Machine-learning estimates, not calculations

At the ML-estimated r2SCAN+rVV10 level, P6_3/mmc Pt2Si3(10-10) grown on Cmc2_1 Sr2Nb2O7(010) (remark: this method failed a lab check: work of separation) shows an interfacial work of separation of 0.92 J/m2.
According to ML-estimated r2SCAN+rVV10, Ag(001) on C-ended WC(0001) (tungsten carbide structure) (remark: this method has passed no lab check, and failed one on pairs that react) has an interfacial work of separation of 2.57 J/m2.
At the ML-estimated r2SCAN+rVV10 level, P-3m1 TiTe2(0001) grown on R-3m RbLaSe2(11-20) (remark: this method failed a lab check: work of separation) shows an interfacial work of separation of 0.37 J/m2.
According to ML-estimated r2SCAN+rVV10, Pnna SnWO4(010) on I-42d AgAlTe2(110) has an interfacial work of separation of 0.21 J/m2.